Neural-network predictions (not first-principles results).

ML-r2SCAN predicts that C9H16O3 [P21, No. 4] has a clamped-ion dielectric permittivity ε(∞) of 2.34. ML-PBEsol+U gives SrGa2O4 [I41/a, No. 88] a clamped-ion dielectric permittivity ε(∞) of 3.55. ML-HSE06 predicts that CaY4ReIr2AlH24 [R3m, No. 160] has a clamped-ion dielectric permittivity ε(∞) of 5.14. ML-r2SCAN predicts that Sr2InAlO5 [I4/mmm, No. 139] has a clamped-ion dielectric permittivity ε(∞) of 3.57. ML-r2SCAN gives BeAl2Se4 [Imma, No. 74] an electronic contribution to the dielectric constant from r2SCAN of 6.86. ML-HSE06 gives BeInTe2 [I-42m, No. 121] a clamped-ion dielectric permittivity ε(∞) of 9.3. ML-r2SCAN and PBEsol+U predicts that La2Fe2S5 [Cmc21, No. 36] has a clamped-ion dielectric permittivity ε(∞) of 10.5. ML-HSE06 predicts that Mg6Al4Ga2S15 [P21, No. 4] has a clamped-ion dielectric permittivity ε(∞) of 4.12. ML-HSE06 gives Cu2Mo4O13 [P-1] a clamped-ion dielectric permittivity ε(∞) of 5.82. ML-r2SCAN+U and HSE06 predicts that Cs3CrF6 [C2/m] has a clamped-ion dielectric permittivity ε(∞) of 2.26. ML-r2SCAN gives ScAsO4 [Cmmm] an electronic contribution to the dielectric constant from r2SCAN of 4.45. ML-r2SCAN gives Ba2SnGe2Pd3S12 [P1, No. 1] an electronic contribution to the dielectric constant from r2SCAN of 6.65.